Machine-learning estimates, not calculations

| Formula | Method | Remark | Work of separation [J/m²] |
|---|---|---|---|
| Ir(001) on ZrN(110) (rock salt structure) | estimated r²SCAN+rVV10 | this method has passed no lab check, and failed one on pairs that react | 4.8 |
| SrHg (100) on a Ca3WO6 (010) substrate | estimated r²SCAN+rVV10 | this method failed a lab check: work of separation | 1.4 |
| HfH2 (101) on a ScPO4 (100) substrate | estimated r²SCAN+rVV10 | this method failed a lab check: work of separation | 1.1 |
| TiC (100) on a LaMg2 (100) substrate | estimated r²SCAN+rVV10 | - | 2.2 |
| InN (10-10) on a NaN3 (01-12) substrate | estimated r²SCAN+rVV10 | - | 1 |
| I4/mcm W5Si3(110) on P63/mmc Pr(0001) | estimated r²SCAN+rVV10 | - | 3.1 |
| interface between AgMg (110) and Si3N4 (10−10) (α-silicon nitride structure) | estimated r²SCAN+rVV10 | this method failed its lab check | 2.2 |
| Pb (111) on a CaAl4O7 (100) substrate | estimated r²SCAN+rVV10 | this method failed a lab check: work of separation | 0.4 |
| PrCd (110) on a PtSe2 (0001) substrate | estimated r²SCAN+rVV10 | - | 1.5 |
| interface between Ag (111) and MoO3 (100) (molybdite structure) | estimated r²SCAN+rVV10 | this method failed a lab check: a work of adhesion's change between two substrates | 0.8 |
| TiSi2 (010) [Cmcm] on a Sc3InN (110) substrate | estimated r²SCAN+rVV10 | - | 2.6 |
| Ca4Bi2O (001) on a SnO2 (110) substrate | estimated r²SCAN+rVV10 | - | 1.2 |